None of the values below was calculated or measured; each is a machine-learned estimate of what the named method would yield. Some random noise has been added.

For an extra Pd atom between lattice sites at the Y2Au/Si (001) interface (remark: an idealized interface), we find the ML-DFT-r2SCAN segregation energy (final minus initial energy as the dopant leaves the semiconductor interior for the best interface site) to be -2.4 eV.
The short answer is that the ML-DFT-r2SCAN interface segregation energy (lowest-energy interface site minus semiconductor bulk site) for an interstitial Mo atom at the plane of contact between LaSn3 and Si (110) (remark: an idealized interface) is -1.7 eV.
ML-DFT-r2SCAN puts the interfacial segregation energy for the Ir/Si (111) heterointerface hosting the Pd_i defect (remark: an idealized interface) at -1.1 eV.
As for the Te_Si substitutional defect at the SiGe3 (001) face beneath a layer of Ta0.8Zr0.2O2.4 (remark: an idealized interface; a learned potential made the glass), the interfacial dopant segregation energy with ML-DFT-r2SCAN comes out at about -1.8 eV.
Here the bulk-to-interface segregation energy for the Mo interstitial at the interface that Si (111) forms with Os (remark: an idealized interface) is given by ML-DFT-r2SCAN as -1.7 eV.
According to ML-DFT-r2SCAN, the segregation energy (negative when the best interface site is more stable than a site inside the semiconductor) for the B_i defect at the interface of Si (001) with an overlayer of Si0.9Ge0.1O2 (remark: an idealized interface; a learned potential made the glass) equals about -2.15 eV.
